Surrogate-model predictions

ML-r2SCAN+rVV10 gives the AgCd<sub>2</sub>GaS<sub>4</sub> (010)/BeTe (111)B interface a work of separation of 0.81 J/m².
ML-r2SCAN+rVV10 predicts that the Ti<sub>2</sub>O (0001)/CdTe (111)B interface (remark: this method failed a lab check: work of separation) has a work of separation of 2.54 J/m².
ML-r2SCAN+rVV10 predicts that the Y<sub>4</sub>C<sub>5</sub> (010)/RbBr (110) interface (remark: this method failed a lab check: work of separation) has a work of separation of 0.73 J/m².
ML-r2SCAN+rVV10 predicts that the TiAl (110)/NiSi (011) interface has a work of separation of 3.02 J/m².
ML-r2SCAN+rVV10 gives the rhombohedral InSe (0001)/PbClF (001) interface a work of separation of 0.19 J/m².
ML-r2SCAN+rVV10 predicts that the AcOCl (001)/MgRh<sub>2</sub>O<sub>4</sub> (100) interface has a work of separation of 1.65 J/m².
ML-r2SCAN+rVV10 predicts that Si<sub>2</sub>N<sub>2</sub>O (010) with a Tl (0001) overlayer (remark: this method failed its lab check) has a work of separation of 0.76 J/m².
ML-r2SCAN+rVV10 gives the Pd<sub>13</sub>Te<sub>3</sub> (100)/NdSb (100) interface a work of separation of 2.25 J/m².
ML-r2SCAN+rVV10 gives the Co<sub>2</sub>MnSi (211)/VIr<sub>3</sub> (100) interface a work of separation of 5.14 J/m².
ML-r2SCAN+rVV10 gives the Al (110)/Si<sub>3</sub>Ge (110) [diamond structure (100)] interface (remark: this method failed a lab check: work of separation) a work of separation of 1.93 J/m².
ML-r2SCAN+rVV10 predicts that the HoTe (100)/ZrGe (010) interface has a work of separation of 1.53 J/m².
ML-r2SCAN+rVV10 gives Fm-3m Ag(100) on Pcca BiGaO3(001) (remark: this method failed a lab check: work of separation) a work of separation of 0.76 J/m².